Estimates from a network trained on simulations for known or invented materials.

We ran ML-DFT (r2SCAN) on amorphous W69Si31 (remark: a learned potential made the glass; the modulus is about 15% above a fully relaxed glass's) and found that its Young's modulus is 234 GPa.
When a-Fe76Si19W5 is calculated with ML-DFT (r2SCAN) (remark: a learned potential made the glass; the modulus is about 15% above a fully relaxed glass's), the Young's modulus is 160 GPa.
When melt-quenched amorphous Ca24P49Ti6Zn21 is calculated with ML-DFT (r2SCAN) (remark: a learned potential made the glass; the modulus is about 15% above a fully relaxed glass's), the Young's modulus is 60 GPa.
We ran ML-r²SCAN+rVV10 on amorphous Si58Y31Ba11 oxynitride with 39% N (remark: a learned potential made the glass) and found that its Young's modulus is 105 GPa.